## Ca5Ga7Rh3 (P4/nmm)
ML-DFT (r2SCAN) results
intrinsic resistivity at 300 K: 68 μΩ·cm

## ZrAlC2 (R-3m)
ML-DFT (r2SCAN) results
intrinsic resistivity at 300 K: 25 μΩ·cm

## Zn<sub>2</sub>NiW<sub>3</sub>C (Fd-3m)
ML-DFT (r2SCAN) results
intrinsic resistivity at 300 K: 85 μΩ·cm

## YbPd₂Sb₂ (P3̄m1)
ML-DFT (r2SCAN) results
intrinsic resistivity at 300 K: 29 μΩ·cm